Machine-learning estimates, not calculations

fluorite CaF2, I on F's site next to O on F's site; ML-predicted HSE06; energy released by the reaction I_F(0) + O_F(-1) → I_F–O_F(-1) 0.69 eV
SiC in P63mc, mobile interstitial N carrying total charge -2, 4H; estimated r2SCAN; energy barrier for diffusion (excluding formation) 2.29 eV
zinc-blende GaAs, S_As-Cl_i pair; ML-estimated HSE06; fixed-charge binding energy for S_As(+1) + Cl_i(+1) → S_As–Cl_i(+2) 0 eV
α-Al2O3, Zr occupying one Al site paired with Sc substituting for Al at nearest-neighbour distance; surrogate HSE06 (remark: shallow levels aren't counted); 0/-1 charge-state transition energy above the VBM 6.78 eV